A fitted model's guesses for real and hypothetical materials:

When Ir substituting for Ta in CuTa2O6 (P4_2/mnm) is calculated with ML-r2SCAN with HSE06 band edges (remark: further charges may be stable), the transition level above valence band (+1/0) is 0.9 eV.
We ran ML-r2SCAN with HSE06 band edges on C substituting for O in Bi12HfO20 (R3) (remark: further charges may be stable) and found that its transition level above valence band (+1/0) is 2.2 eV.